Estimated by a model fitted to DFT

{"formula": "InP", "case": "S on interstitial sites [+2], zinc-blende", "xc": "ML-estimated HSE06", "hopping barrier for long-range diffusion [eV]": 1.39}
{"formula": "BAs", "sg": "F-43m", "case": "Sr substituting B and migrating via a B vacancy in the +2 charge state, zinc-blende", "xc": "surrogate HSE06", "energy barrier for diffusion (excluding formation) [eV]": 3.81}
{"formula": "ZnO", "sg": "P63mc", "case": "In migration by the interstitial mechanism, wurtzite, charge +3", "xc": "ML-predicted HSE06", "migration enthalpy [eV]": 1.17}
{"formula": "HfO2", "sg": "Pca21", "case": "N substituting O and migrating via a O vacancy in the 0 charge state, polar orthorhombic", "xc": "ML-estimated r2SCAN", "diffusion barrier [eV]": 1.98}